# Approximate values from a learned model for materials that may not exist (not first-principles results)

Li3GaF6 (space group R3, no. 146) | ML-r2SCAN+U | bulk modulus K: 68 GPa
V10Ge6C (space group P-31m, no. 162) | ML-r2SCAN meta-GGA | bulk modulus K: 175 GPa
Pt2TiGe (space group Imm2) | ML-r2SCAN meta-GGA | bulk modulus K: 191 GPa
Ba6NiAu2 (space group Pnnm, no. 58) | ML-r2SCAN meta-GGA | bulk modulus K: 14.3 GPa